Estimates from a network trained on simulations (not simulated directly).

- Si30.8Mg7.7O46.2N15.4 glass: ML-r²SCAN with HSE06's shift (remark: a learned potential made the glass; this method failed a lab check) estimated Tauc gap 5.62 eV
- Ti2CrP2 (space group P-1, #2): ML-r²SCAN+rVV10 estimated band gap 0.00 eV